Estimates for ideal, clean interfaces

With ML-estimated r²SCAN+rVV10, we obtain for a cubic Pd(110)/orthorhombic LaInO₃(001) stack (remark: this method failed a lab check: work of separation) a work of separation W_sep of 1.71 J/m^2.

With ML-estimated r²SCAN+rVV10, we obtain for a cubic ErMg(110)/triclinic HfZrO₄(001) [baddeleyite (001)] stack (remark: this method failed a lab check: work of separation) a work of separation W_sep of 2.23 J/m^2.

Calculations on a tetragonal Ta₄N₅(100)/cubic Pb(100) stack with ML-estimated r²SCAN+rVV10 yield a work of separation W_sep of 1.36 J/m^2.

With ML-estimated r²SCAN+rVV10, we obtain for a tetragonal Ca₄Sb₂O(001)/cubic CdTe(110) stack a work of separation W_sep of 0.37 J/m^2.